Mn5Sb in C2/m, no. 12, (11-2)-oriented surface by ML-r2SCAN => electron work function 4.16 eV
SnZnO3 in P-31m, no. 162, (2-1-12)-oriented surface by ML-PBEsol => surface energy 1.03 J m-2
Mo3VNb2 in P4/mmm, no. 123 by ML-r2SCAN => shear modulus of elasticity 67 GPa
Bi6Fe4RbAsO18 in C2221, no. 20 by ML-r2SCAN (remark: without LO-TO splitting) => highest phonon wavenumber at q = 0 (without LO–TO splitting) 754 cm⁻¹
Zn4CsAs3 in P4/mmm, no. 123, (110)-oriented surface by ML-r2SCAN => surface energy 0.36 J m-2
silicon zinc potassium oxide glass (Zn/(Si+Zn+K) = 0.34, K/(Si+Zn+K) = 0.29) by ML-r2SCAN (remark: a learned potential made the glass) => static dielectric constant 7.32
Al2LiPN4 in P-1, no. 2 by ML-r²SCAN+rVV10 => electron effective mass m* 0.54 m₀
zirconium barium hafnium scandium oxide glass (Ba/(Zr+Ba+Hf+Sc) = 0.19, Hf/(Zr+Ba+Hf+Sc) = 0.17, Sc/(Zr+Ba+Hf+Sc) = 0.06) by ML-r²SCAN+rVV10 (remark: a learned potential made the glass) => modulus of elasticity 105 GPa
MnSc2WO8 in Cmmm, (010) surface, from the bulk band edges by ML-r²SCAN+U => ionisation energy 7.34 eV
LiCsC2F8 in P21/m, no. 11, (10-1)-oriented surface by ML-r2SCAN => surface energy 0.12 J m-2
Ag4BaS3 in P4/mmm, no. 123, (100)-oriented surface by ML-r²SCAN+rVV10 => surface energy 0.60 J m-2
SnCu2Te2 in P63/mmc, no. 194 by ML-r²SCAN+rVV10 => B_0 56 GPa